Machine-learning estimates for real and hypothetical materials (not simulated directly)

1. NbAl3 on O-terminated diamond(001): ML-r2SCAN with HSE06 band edges (remark: this method failed a lab check) hole barrier height 2.17 eV
2. V2AlC on Cd2SeTe(001): ML-r2SCAN with HSE06 band edges (remark: this method failed a lab check) hole barrier height 1.15 eV
3. TiRh3 on c-BN(110): ML-r2SCAN with HSE06 band edges (remark: this method failed a lab check) hole barrier height 2.70 eV
4. ScGa3 on InAlAs2(001): ML-r2SCAN with HSE06 band edges (remark: this method failed a lab check) hole barrier height 1.10 eV
5. YSe contact on GaP (100): ML-r2SCAN with HSE06 band edges (remark: this method failed a lab check) hole barrier height 1.14 eV
6. Y₃Si₅ contact on β-Ga₂O₃ (100): ML-r2SCAN with HSE06 band edges (remark: this method failed a lab check) hole barrier height 4.20 eV
7. Hf₂Au contact on 6H-SiC (0001): ML-r2SCAN with HSE06 band edges (remark: this method failed a lab check) hole barrier height 1.96 eV
8. MoIr₃ contact on AlGaN₂ (0001): ML-r2SCAN with HSE06 band edges (remark: this method failed a lab check) hole barrier height 1.70 eV
9. Mn₃Si contact on InAlP₂ (110): ML-r2SCAN with HSE06 band edges (remark: this method failed a lab check) hole barrier height 1.31 eV
10. ScZn₁₂ contact on GaN (0001̄): ML-r2SCAN with HSE06 band edges (remark: this method failed a lab check) hole barrier height 2.11 eV
11. Pt₂Ge contact on Si (100), with segregated Zn: ML-r2SCAN with HSE06 band edges (remark: this method failed a lab check) hole barrier height 0.47 eV
12. ScGa contact on H-terminated diamond (100): ML-r2SCAN with HSE06 band edges (remark: this method failed a lab check) hole barrier height 0.93 eV
13. Pt₂Ge contact on O-terminated diamond (100): ML-r2SCAN with HSE06 band edges (remark: this method failed a lab check) hole barrier height 2.29 eV
14. Y5Ge3 on InGaAs2(001): ML-r2SCAN with HSE06 band edges (remark: this method failed a lab check) hole barrier height 0.85 eV
15. Ag3Sn on H-terminated diamond(001): ML-r2SCAN with HSE06 band edges (remark: this method failed a lab check) hole barrier height 0.37 eV
16. Ti₃Au contact on AlGaN₂ (0001̄): ML-r2SCAN with HSE06 band edges (remark: this method failed a lab check) hole barrier height 3.01 eV
17. Pt2Si on ZnO(0001): ML-r2SCAN with HSE06 band edges (remark: this method failed a lab check) hole barrier height 2.76 eV
18. NiSb₂ contact on O-terminated diamond (110): ML-r2SCAN with HSE06 band edges (remark: this method failed a lab check) hole barrier height 1.72 eV
19. Hf₃Rh₅ contact on 4H-SiC (0001): ML-r2SCAN with HSE06 band edges (remark: this method failed a lab check) hole barrier height 1.75 eV
20. Ga contact on 4H-SiC (0001): ML-r2SCAN with HSE06 band edges (remark: this method failed a lab check) hole barrier height 1.81 eV
21. Pd₅B₂ contact on InP (100): ML-r2SCAN with HSE06 band edges (remark: this method failed a lab check) hole barrier height 0.92 eV
22. YB₁₂ contact on AlGaAs₂ (001): ML-r2SCAN with HSE06 band edges (remark: this method failed a lab check) hole barrier height 1.00 eV
23. HfGa₃ contact on AlGaN₂ (0001): ML-r2SCAN with HSE06 band edges (remark: this method failed a lab check) hole barrier height 2.71 eV
24. Sc₃In contact on Ge (100): ML-r2SCAN with HSE06 band edges (remark: this method failed a lab check) hole barrier height 0.41 eV